Calculated results with some random noise added

We ran approximate DFT-r2SCAN on O diffusing interstitially in orthorhombic YF3 (doubly negative) and found that its (1 0 0) in-plane migration barrier is 0.69 eV.
We ran approximate DFT-r2SCAN on C migration by the interstitial mechanism in BN [P63/mmc] (hexagonal, charge -2) and found that its (0 0 1) in-plane migration barrier is 0.88 eV.
We ran approximate DFT-r2SCAN on Li migration by the interstitial mechanism in WSe2 [P63/mmc] (bulk 2H, charge +1) and found that its (0 0 1) in-plane migration barrier is 0.6 eV.
We ran approximate DFT-HSE06 on Pd migration by the interstitial mechanism in InGaAs2 [P-4m2] (ordered zinc-blende, charge 0) and found that its (0 0 1) in-plane migration barrier is 0.01 eV.
When Hf diffusing interstitially in α-quartz SiO2 (net charge +4) is calculated with approximate DFT-r2SCAN (remark: r2SCAN's barrier changed by +0.37 eV from the smaller supercell to the larger, so it may not be converged in the cell's size), the energy barrier for migration along [0 0 1] is 1.15 eV.
We ran approximate DFT-r2SCAN on C migration by the vacancy mechanism in Si [Fd-3m] (diamond-cubic, on Si's site, paired with a vacancy of Si, charge 0, unpaired electrons: 2) (remark: If the spin changes on the way, to 0 unpaired electrons, the barrier in r2SCAN could be as low as 2.46 eV; If the spin changes on the way, to 0 unpaired electrons, the barrier in HSE06 could be as low as 2.37 eV) and found that its migration barrier for 3D percolation is 2.71 eV.
When Li diffusing interstitially in rhombohedral YOF (singly positive) is calculated with approximate DFT-r2SCAN (remark: The lowest form's or the saddle's largest moves, in the smaller cell and then in HSE06, add up to over 0.8 Å, so HSE06's value is less sure), the (0 0 1) in-plane migration barrier is 2.12 eV.
We ran approximate DFT-HSE06 on Cu diffusing interstitially in garnet Y3Al5O12 (doubly positive, unpaired electrons: 1) and found that its energy barrier for migration along [1 -1 -1] is 0.87 eV.
We ran approximate DFT-HSE06 on Sb migration by the interstitial mechanism in ZnSe [F-43m] (zinc-blende, charge +3) and found that its migration barrier for 3D percolation is 0.74 eV.
We ran approximate DFT-r2SCAN on Pd migration by the vacancy mechanism in Cu [Fm-3m] (fcc, on Cu's site, paired with a vacancy of Cu) and found that its migration barrier for 3D percolation is 1.09 eV.
When H diffusing interstitially in rock salt MgO (singly negative) is calculated with approximate DFT-r2SCAN, the migration barrier for 3D percolation is 1.32 eV.
When As migration by the interstitial mechanism in LaAlO3 [R-3c] (rhombohedral, charge -1) is calculated with approximate DFT-HSE06 (remark: r2SCAN's barrier changed by -0.35 eV from the smaller supercell to the larger, so it may not be converged in the cell's size), the migration barrier for 3D percolation is 0.7 eV.
When Zn diffusing interstitially in orthorhombic Si2N2O (doubly positive) is calculated with approximate DFT-r2SCAN, the energy barrier for migration along [0 0 1] is 0.39 eV.
We ran approximate DFT-r2SCAN on Mo migration by the vacancy mechanism in Ti [P63/mmc] (hcp, on Ti's site, paired with a vacancy of Ti) and found that its migration barrier for 3D percolation is 0.1 eV.
When Ta migration by the interstitial mechanism in ZnTe [F-43m] (zinc-blende, charge +1, unpaired electrons: 2) is calculated with approximate DFT-r2SCAN (remark: The search reached its limit of time before it had tried every likely hop, so a lower path is likelier than usual), the migration barrier for 3D percolation is 1.23 eV.
When diffusion of O-site F via O vacancies in hexagonal La2O3 (singly positive) is calculated with approximate DFT-r2SCAN (remark: At the highest saddle the closed shell isn't the lowest electronic state; In r2SCAN a state with 2 unpaired electrons is lower at the lowest form or the saddle, and no path was calculated in it), the (0 0 1) in-plane migration barrier is 1.72 eV.